Output of a DFT surrogate for possibly hypothetical materials.

CoIn2La6N in P-1 by ML-PBEsol -> phonon-limited resistivity at 300 K 170 μΩ cm
Ca2GeO2Te2 in C2/m, at 300 K by ML-r2SCAN -> isotopically pure lattice thermal conductivity 2.1 W/(m K)
B3Ir3Pt in R-3 by ML-r2SCAN -> formation energy -0.2 eV per atom
AcLaO4Sr in P-1, temp. 300 K by ML-r2SCAN -> isotopically pure lattice thermal conductivity 2.5 W/(m K)
Hg7Na in Fm-3m by ML-r2SCAN -> formation energy -0.1 eV per atom
In0.6875Ga0.3125As0.8125P0.1875/AlAs heterostructure on InP(001) by ML-HSE06 with spin–orbit coupling (remark: this method failed a lab check) -> electron barrier from the first layer into the second 0.6 eV
amorphous CN (atomic ratio C:N = 47:53, mass density 2.569 g cm⁻³) by ML-r2SCAN (remark: a learned potential made the glass) -> static dielectric constant 7.3
Ca3Al9In2 in Imma by ML-r2SCAN -> predicted band gap 0.0 eV
KSb0.5Ta0.5O3/SrTi0.5Hf0.5O3 heterostructure on K0.5Ag0.5Ta0.75Sb0.25O3(001) by an ML model of a dielectric-dependent hybrid with spin–orbit coupling (remark: this method failed a lab check) -> hole barrier from the first layer into the second -0.4 eV
K2PdSnSe4 in Pc by ML-r2SCAN and r2SCAN+rVV10 -> static dielectric constant 9
yttrium indate in Ama2 by ML-r2SCAN and r2SCAN+rVV10 -> electronic permittivity 4.0
PdGa6Ge2 in P-62m by ML-r2SCAN -> formation energy 0.0 eV per atom
CaS (100)/SrCaSi (100) stack, fit 2 by ML-r2SCAN+rVV10 with HSE06 band edges -> valence offset (film less substrate) -2.7 eV
GaP0.5As0.5/ZnSe0.625S0.375 heterostructure on GaAs(001) by ML-HSE06 with spin–orbit coupling (remark: this method failed a lab check) -> electron barrier from the first layer into the second -0.1 eV
TaNi7 in P4/mmm, (111) surface by ML-r2SCAN -> surface energy 2.5 J/m²
Bi6O8S in R-3 by ML-HSEsol -> predicted band gap 2.9 eV
amorphous Ta20.8Pb8.1Ti3.6O67.4 by ML-r2SCAN+rVV10 (remark: a learned potential made the glass) -> Young's modulus 68 GPa
amorphous Ge15.3Si13K10O61.7 by ML-r2SCAN with HSE06's shift (remark: a learned potential made the glass; this method failed a lab check) -> predicted Tauc gap 4.9 eV
a-SiO2/a-HfO2 (oxide layer: 75% Ac + 25% P) by ML-r2SCAN (remark: a learned potential made the glass; this method failed a lab check; the HfO2 is largely crystalline) -> threshold shift -0.56 V
In0.375Al0.4375Ga0.1875As/In0.125Al0.625Ga0.25As0.625Sb0.375 heterostructure on Ge(110) by ML-HSE06 with spin–orbit coupling (remark: this method failed a lab check) -> electron barrier from the first layer into the second 0.0 eV
CrF4In in C2/m by ML-r2SCAN+U (remark: without LO-TO splitting) -> highest zone-center phonon 577 cm⁻¹
Ba2Rb3Sc3Se10 in Pbcm by ML-r2SCAN+rVV10 -> bulk modulus 37 GPa
AlF6Ga7Zr4 in P-1 by ML-r2SCAN -> plasma frequency 2.7 eV
MgO6Sr2Te in P2_1/c by ML-r2SCAN+U -> electron effective mass 0.5 electron masses
Cl2H10N2O4Se3 in P-1 by ML-r2SCAN+rVV10 -> hole mass 4 m_e
CuMnS3Sr in P2_1/m by ML-r2SCAN+rVV10 -> shear modulus 29 GPa
ZnO (000-1) covered by Na by ML-r2SCAN -> interface energy -0.6 J/m²
IrMg35 in P-6m2 by ML-r2SCAN -> plasma frequency 4.3 eV
Br8Cs5Fr3 in R-3m by ML-HSE06 -> predicted band gap 5.3 eV
amorphous TeSe (atomic ratio Te:Se = 16:84) by ML-r2SCAN+rVV10 (remark: a learned potential made the glass) -> Young's modulus 13 GPa
elemental bismuth-II, Ir at infinite dilution by ML-r2SCAN+rVV10 -> heat of solution from its element 1.5 eV
ZrO2/largely disordered RuY interface by ML-r2SCAN (remark: a learned potential made the glass; this method failed a lab check) -> effective work function 3.5 eV